Predictions of a model fitted to DFT for materials that may not exist (not first-principles results):

ML-hybrid DFT (HSE06) predicts that a-SiTaON (30.4 at.% Si, 4.5 at.% Ta, 50.7 at.% O and 14.3 at.% N) (remark: a learned potential made the glass) has a predicted E$_{g}$ including tail states of 3.60 eV.
ML-DFT (r2SCAN) predicts that La6YBiO12 in Pm has an effective mass of a hole (m*$_{h}$) of 3.7 mₑ.